ML estimates for materials that may not exist (not calculations).

When KRbNbS3 (space group C2/m) is calculated with ML-r2SCAN+rVV10, the hole mass is 4 m_e.
We ran ML-r2SCAN, quasi-harmonic to first order on Ga8ZrYB2 (space group P6/mmm) and found that its r2SCAN-calculated average linear thermal expansivity at T = 300 K is 15 ppm/K.
When the Cu(Tl) alloy at 900 K is calculated with ML-r2SCAN, the Gibbs free energy of grain boundary segregation is -0.7 eV.
When SnIn3Y9GeB6 (space group I4mm) is calculated with ML-r2SCAN, the formation enthalpy is -0.6 eV per atom.
We ran ML-r2SCAN+rVV10 on ruthenium(0001) bonded to CrB-structured vanadium monoboride (101) (remark: this method failed a lab check) and found that its work of separation W_sep is 5.0 J/m^2.
When the (011) surface of Cu2MnSe4 (space group Imma) is calculated with ML-r2SCAN+D4, the work function φ is 5.4 eV.
When In2Zn2La (space group I4/mmm) is calculated with ML-r2SCAN, the ħω_p is 4.7 eV.
When a NiTeO4(010) slab (space group P2/c) is calculated with an ML model of the study of adsorption in HSE06 (starting from r2SCAN's structures), the HSE06 adsorption energy of H2O is -0.9 eV.